formula & symmetry & theory & magnetisation [T] \\
\hline
trigonal Mn2TeI2 & No. 164 & ML-r²SCAN+rVV10 & 0.001 \\